{"formula": "Ni5Pt4Au", "sg": "P4/mmm", "xc": "ML-r2SCAN", "unscreened plasma energy of free electrons [eV]": 6.27}
{"formula": "Y3Au7Ge4", "sg": "C2/m", "xc": "ML-r2SCAN", "unscreened plasma energy of free electrons [eV]": 3.38}
{"formula": "DyCo2Si2", "sg": "I4/mmm", "xc": "ML-r2SCAN", "unscreened plasma energy of free electrons [eV]": 4.12}
{"formula": "Sr3Ag2Ga9", "sg": "Immm", "xc": "ML-r2SCAN", "unscreened plasma energy of free electrons [eV]": 3.62}
{"formula": "Tb2CeMg12Ag2Pt8", "sg": "Cmm2", "xc": "ML-r2SCAN", "unscreened plasma energy of free electrons [eV]": 3.35}
{"formula": "La5AuGa2", "sg": "I4/mcm", "xc": "ML-r2SCAN", "unscreened plasma energy of free electrons [eV]": 1.99}
{"formula": "Sc3In3Cu2HgIr3", "sg": "Amm2", "xc": "ML-r2SCAN", "unscreened plasma energy of free electrons [eV]": 3.71}
{"formula": "MoPt6Sn", "sg": "P4/mmm", "xc": "ML-r2SCAN", "unscreened plasma energy of free electrons [eV]": 3.29}
{"formula": "Mn2CoN", "sg": "P63/mmc", "xc": "ML-r2SCAN", "unscreened plasma energy of free electrons [eV]": 2.78}
{"formula": "ZrAgZn", "sg": "C2/m", "xc": "ML-r2SCAN", "unscreened plasma energy of free electrons [eV]": 4.12}
{"formula": "BaPt2As2", "sg": "P4/nmm", "xc": "ML-r2SCAN", "unscreened plasma energy of free electrons [eV]": 4.09}
{"formula": "Y2TaS5", "sg": "C2/m", "xc": "ML-r²SCAN+rVV10", "unscreened plasma energy of free electrons [eV]": 1.91}
{"formula": "Y2Os5B2Sb", "sg": "P4/mbm", "xc": "ML-r2SCAN", "unscreened plasma energy of free electrons [eV]": 3.35}
{"formula": "SrTiBi2", "sg": "R-3m", "xc": "ML-r²SCAN+rVV10", "unscreened plasma energy of free electrons [eV]": 2.26}
{"formula": "MnAlB", "sg": "Cmcm", "xc": "ML-r2SCAN", "unscreened plasma energy of free electrons [eV]": 3.43}
{"formula": "HfIr4Ga", "sg": "F-43m", "xc": "ML-r2SCAN", "unscreened plasma energy of free electrons [eV]": 3.24}